crystal & theory & remark & interface separation energy [J m⁻²] \\
\hline
Zn (0001) on top of WSi$_2$ (110) (molybdenum disilicide type) & ML-r²SCAN+rVV10 & this method failed a lab check & 2.02 \\